# Output of a DFT surrogate for known or invented materials (not first-principles results)

1. trigonal BaCa2Te3 [No. 164]: ML-DFT-r2SCAN predicted VBM–CBM gap 1.79 eV
2. Rh (001)/MoB (110) interface: ML-r2SCAN+rVV10 (remark: this method failed a lab check) work of separation 4.83 J m-2
3. orthorhombic AlAu2La8 [No. 44], (211)-oriented surface: ML-DFT-r2SCAN DFT-r2SCAN adsorption energy of atomic oxygen -3.63 eV
4. film of YPd3 on Si (110): ML-DFT-r2SCAN interfacial energy per unit area (γ_int) -0.06 J m-2